Task: estimate the ML-r2SCAN and r2SCAN+rVV10 result for Ga2TeS2 in Cc.
Answer: total (electronic + ionic) dielectric constant 10.3

Task: estimate the ML-r2SCAN+U result for MgRhVO4 in #20.
Answer: predicted energy gap 1.05 eV

Task: estimate the ML-r2SCAN+rVV10 result for amorphous Te53Ge27Se20 (remark: a learned potential made the glass).
Answer: ΔE_f -0.01 eV/atom

Q: What does ML-r2SCAN+rVV10 with HSE06 band edges give for 1L-MoTe2 on a Ga(010) electrode (remark: this method failed a lab check)?
A: The Schottky barrier height for electrons is 0.55 eV.